This document contains no calculations or measurements, only machine-learned estimates of what each named method would give. Some random noise has been added.

For a system consisting of W on a host lattice site next to a single Se atom replacing Ge in Ge, the surrogate HSE06 association energy (energy released on pairing, with all species neutral) is about 1.4 eV.
The surrogate HSE06 value of the neutral-pair binding energy (positive when the pair is more stable than its separate neutral parts) for the Mn_i defect as a nearest neighbour of a single Na interstitial in Ge (Fd-3m) is 1.0 eV.
For reference, the surrogate HSE06 total binding energy (energy released on assembling the neutral cluster from isolated neutral defects) for the TeMgV cluster in germanium is 4.4 eV.
Based on surrogate HSE06, the pair binding energy for a single Sr atom replacing Si immediately neighbouring one Sr atom in place of a host Ge atom in SiGe (remark: all defects neutral) is estimated at 2.41 eV.
For substitutional Re on the Ge site next to a substitutional Ga atom in germanium, we find the surrogate HSE06 defect-pair binding energy (all species neutral, positive for attraction) to be -0.01 eV.
Surrogate HSE06 predicts the overall cluster binding energy (all species neutral, positive when more stable than the fully separated parts) for a dopant-vacancy complex of composition AsInV in Ge to be 2.5 eV.
Turning to a dopant-vacancy complex of composition Ga3MgV in germanium (remark: all defects neutral), the surrogate HSE06 total vacancy-dopant binding energy amounts to about 3.2 eV.
The surrogate HSE06 functional places the binding energy (drop in energy from two distant neutral defects to one neutral pair) for a defect pair in SiGe (F-43m) with substitutional W on the Ge site next to substitutional Cu on the Si site at 0.8 eV.
At the surrogate HSE06 level, the binding energy (drop in energy from two distant neutral defects to one neutral pair) for the 1NN complex of Fe substituting for Ge with substitutional Fe in germanium is about 1.06 eV.
What does surrogate HSE06 give for the capture energy (drop in energy on adding one neutral interstitial to the neutral cluster) of a dopant-vacancy complex of composition SeV in silicon with an extra Na atom between lattice sites attached? about 2.6 eV.
